Learned estimates of DFT results for materials that may not exist

Calculations on Co3NiPd4 (space group I4/mmm) with ML-r2SCAN meta-GGA yield a formation energy of 0.04 eV per atom.

Calculations on RbMnCuAlO4 (space group Pc) with ML-HSE06 hybrid DFT yield a predicted band gap of 2.68 eV.

Calculations on crystalline PdNiN2 on amorphous HfSiO4 with ML-r2SCAN meta-GGA (remark: a learned potential made the glass; this method failed a lab check) yield an effective work function of 4.69 eV.

With ML-r2SCAN meta-GGA, we obtain for HfTa₃N₆ (space group P2₁/m, No. 11) a plasma frequency of 2.02 eV.